We used a machine-learned model to estimate what the named method would give for every value below; these are not calculations or measurements. Some random noise has been added.

Within the estimated DFT (r2SCAN) approximation, the work of separation after relaxation for the Os(0001)/B-type pentoxide-structured Nb₂O₅(111) interface after the addition of 4.0e14 atoms/cm² of boron (remark: not checked against measurements) takes the value 1.3 J/m2.
Modelling the Cu(111)/β-YF3-structured YF₃(010) boundary decorated with fluorine at an areal density of 5.4 nm^-2 (remark: not checked against measurements) with estimated DFT (r2SCAN), one finds that the interfacial work of separation (both surfaces relaxed, impurity retained by the one that binds it more strongly) is 0.7 J/m2.
The estimated DFT (r2SCAN) relaxed work of separation for the interface between Mo(110) and ZrO₂(101) (tetragonal zirconia type) containing 13.2 hydrogen atoms per square nanometre (remark: not checked against measurements) is 0.2 J/m2.
Modelling the Cu(111)/rock salt-structured HfN(001) interface with boron at an areal density of 7.8 nm^-2 (remark: not checked against measurements) with estimated DFT (r2SCAN), one finds that the relaxed adhesion energy (work per area to split the interface, minimized over which surface keeps the impurity) is 2.8 J/m2.
Question: For the NiAl(110)-on-aluminium diboride-structured YB₂(10-11) interface carrying 4.2 atoms of chlorine per square nanometre (remark: this method has passed no lab check, and failed one on pairs that react), what is the impurity-modified work of separation in estimated r2SCAN+rVV10? Answer: 0.5 J/m2.
This section concerns Co(0001) on ZrO₂(101) (tetragonal zirconia type) with a sheet density of 1.1e15 fluorine atoms per cm² between them (remark: this method failed a lab check: a work of adhesion's change between two substrates), whose impurity-modified work of separation in estimated r2SCAN+rVV10 is 1.2 J/m2.
System: Mo(110) in contact with Mo-ended cubic perovskite-structured SrMoO₃(001) across an interface containing 9.6e14 atoms/cm² of zirconium (remark: this method has passed no lab check, and failed one on pairs that react); functional: estimated r2SCAN+rVV10; impurity-modified work of separation: 3.58 J/m2.
Result for Cd(0001)/B-ended CuAl2-structured Ta₂B(001) with zirconium at 1/2 monolayer coverage between film and substrate (remark: not checked against measurements), estimated DFT (r2SCAN) level, relaxed separation work: 2.0 J/m2.
